Approximate values: calculated results with some random noise added.

Note that the approximate r²SCAN migration barrier (along [0 0 1]) for interstitial Be diffusion in zircon-type ZrSiO4 (q=+2) is 0.51 eV.
The approximate r²SCAN prediction for the migration barrier (within the (0 1 0) plane) of interstitial Sb diffusion in orthorhombic YF3 (q=-1) (remark: The r2SCAN search in 64 sites also met a path whose top is at only about 0.5 eV; The lowest form's or the saddle's largest moves, in the smaller cell and then in HSE06, add up to over 0.8 Å, so HSE06's value is less sure) is about 0.60 eV.
Our approximate r²SCAN estimate of the migration barrier (at least along [1 0 0]) for interstitial B diffusion in fluorite-type NiSi2 is about 0.1 eV.
Our approximate r²SCAN estimate of the migration barrier (in all three dimensions) for N migration by the interstitial mechanism in ZrO2 (P42/nmc, tetragonal, charge -3) (remark: With this defect the whole of the smaller supercell can distort from the tetragonal structure, and fall in r2SCAN by 1.6 eV; The lowest form's or the saddle's largest moves, in the smaller cell and then in HSE06, add up to over 0.8 Å, so HSE06's value is less sure) is about 1.73 eV.
The entry for interstitial S diffusion in ordered zincblende In0.5Ga0.5As (q=0) records the approximate r²SCAN migration barrier (within the (0 0 1) plane) as about 1.11 eV.
